Machine-learning estimates, not calculations

orthorhombic CaAg (010) deposited on α-BaCu2S2 (101) / surrogate r2SCAN+rVV10 (remark: this method failed a lab check: work of separation) / work of separation 1.2 J/m²
CuAu(101) on ZrN(001) (rock salt structure) / surrogate r2SCAN+rVV10 (remark: this method has passed no lab check, and failed one on pairs that react) / work of separation 2.34 J/m²